Estimates, from a fitted model

# ML-estimated resistivity [μΩ cm]
Pr$_3$C$_2$N, 207
Ti$_3$As, 178
Pd3Tl2, 50
GdBPt (P6$_3$mc, hexagonal), 94
B$_{2}$CDyFe$_{2}$, 92
Ta$_2$Ga$_2$C, 58
LiNiSi$_{1.6}$Ge$_{2.4}$, 36.4
La2BiS2, 102
ZrAsSe, 252
Co$_3$Au, 14.0
TbMnB4, 67
Ta$_5$S$_6$, 253
Ca3Si, 80
Ta$_4$O$_3$, 102
InMo$_2$C, 37.8
Ti17O15, 172
AuSrTl2, 38.2
Tb$_2$Si$_2$Os$_3$ (C2/m, monoclinic), 137
MnNi$_3$N, 64
ZnScSi (P6/mmm, hexagonal), 48.5
MnSn, 130
Zn$_3$In$_{0.8}$Sn$_{1.2}$Ru$_2$, 59
Ti$_2$GeTe$_3$Se$_2$, 180
PrVB$_4$, 58